| crystal | space group | system | theory | remark | result |
|---|---|---|---|---|---|
| Ca3AlP3 | P-1 | (1-10) surface | ML-r²SCAN | - | E_vac − E_VBM 3.7 eV |
| NaNb0.5Sb0.5O3/silver niobate interface on LaInO3(001) | - | - | an ML model of a dielectric-dependent hybrid + SOC | this method failed a lab check | electron barrier from the first layer into the second layer -0.7 eV |
| Ca2Ga2Cu14Ir | Cm, #8 | - | ML-r²SCAN | - | estimated energy gap 0.0 eV |
| Ba3(BH4)3(BO3) | Amm2, #38 | Ba vacancy hopping, ion charge: 2, path: the easiest | ML-r2SCAN on a learned potential's paths | - | activation energy for migration 1.4 eV |